compound & symmetry & case & theory & remark & result \\
\hline
MgZr$_{4}$ScN$_{2}$ & P$\bar{6}$m2, hexagonal & - & ML-r2SCAN & - & plasma frequency 2.6 eV \\
Co$_{2}$TaPd & Fm$\bar{3}$m, cubic & one palladium and one tantalum atom with their lattice sites swapped, charge: 0 & ML-r2SCAN & - & energy to exchange two nearby atoms 1.0 eV \\
non-crystalline Cr$_{0.25}$Sb$_{0.25}$Se$_{0.5}$ & - & - & ML-r2SCAN+rVV10 & a learned potential made the glass & density 5.2 g/cm³ \\
Sc$_{3}$Al$_{2}$Cu$_{2}$ & Cmmm, orthorhombic & - & ML-PBEsol & - & shear modulus 46 GPa \\
MgGa$_{2}$SiSb$_{4}$ & I$\bar{4}$2m, tetragonal & magnesium-site aluminum & ML-r2SCAN with HSE06 band edges & further charges may be stable & transition level above valence band (+1/0) 0.9 eV \\
C13H10Sb2O2 & P-1 & - & ML-r2SCAN+rVV10 & - & hole mass 5 m_e \\
NbGeSb & P4/nmm & (001) surface & ML-r2SCAN & - & surface energy 0.9 J/m² \\
largely disordered IrTi/a-Al$_{2}$O$_{3}$ stack, with 2 O/nm² at the interface & - & - & ML-r2SCAN & a learned potential made the glass; this method failed a lab check & effective work function 4.3 eV \\
a-SiO$_{2}$/(V,Nb)O$_{x}$/a-HfO$_{2}$ (V:Nb = 75:25 in the interlayer) & - & - & ML-r2SCAN & a learned potential made the glass; this method failed a lab check; the HfO2 is largely crystalline & threshold shift -0.24 V \\
Zn$_{4}$SeS$_{3}$ & R3m, rhombohedral & (11$\bar{2}$0) surface, from the bulk band edges & ML-HSE06 & - & ionization potential 6.3 eV \\
tin(IV) selenite & P2$_{1}$/c, monoclinic & oxygen monovacancy & ML-DD-RSH-CAM & further charges may be stable & transition level above valence band (+1/0) 3.4 eV \\
C$_{11}$H$_{15}$N$_{3}$O$_{3}$S & P$\bar{1}$, triclinic & - & ML-r2SCAN & - & electronic permittivity 2.8 \\
Pd(SO3)2 & P21/c & (001) surface, from the bulk band edges & ML-r2SCAN & - & ionization potential 7.6 eV \\
Ni$_{5}$Zn$_{4}$Al & P4/mmm, tetragonal & neutral nickel monovacancy, Ni-rich & ML-r2SCAN & - & formation energy 0.8 eV \\
Y$_{2}$O$_{2}$(O$_{2}$) & P3$_{1}$21, trigonal & - & ML-G0W0 with spin-orbit coupling & - & estimated band gap 6.6 eV \\
SmAgS$_{2}$ & P2$_{1}$/c, monoclinic & sulfur-site iodine & ML-r2SCAN with HSE06 band edges & further charges may be stable; 4f levels left out & transition level above valence band (+1/0) 2.2 eV \\
ScTiV2MoN3 & R-3m & - & ML-r2SCAN+rVV10 & - & shear modulus 154 GPa \\
La$_{32}$PN$_{31}$ & P4mm, tetragonal & - & ML-r2SCAN & - & shear modulus 53 GPa \\
BiFeTl$_{2}$O$_{6}$ & R3, rhombohedral & at 300 K & ML-r2SCAN+U & - & isotopically pure lattice thermal conductivity 2.7 W/(m K) \\
double-layer InGeS & - & - & ML-r2SCAN+rVV10 & this method failed a lab check & work of separation 0.26 J/m² \\
Pd$_{2}$Si (11$\bar{2}$1)/Pb (111) interface & - & - & ML-r2SCAN+rVV10 & this method failed a lab check & work of separation 1.6 J/m² \\
LaSc3O6 & Pc & - & ML-r2SCAN & - & formation energy -3.8 eV per atom \\
MnNi$_{4}$Pt$_{3}$ & C2/m, monoclinic & - & ML-r2SCAN & - & shear modulus 90 GPa \\
Pd5Ge & R32 & (10-11) surface & ML-PBEsol & - & surface energy 1.6 J/m² \\